Calculated results with some random noise added

Calculations on a substitutional tin impurity at the hafnium site paired with a substitutional titanium impurity at the hafnium site (SnHf–TiHf) in m-hafnium dioxide with approximate HSE yield a (-/3-) level relative to the valence band maximum of 4.65 eV.

With approximate HSE, we obtain for a substitutional nitrogen impurity at the oxygen site paired with a substitutional silicon impurity at the hafnium site (NO–SiHf) in HfZrO₄ (hafnium zirconate) (space group No. 7) (long-range-ordered alloy) (remark: N_O–Si_Hf(+4) has rearranged away from the named sites) a (4+/3+) level relative to the valence band maximum of 1.81 eV.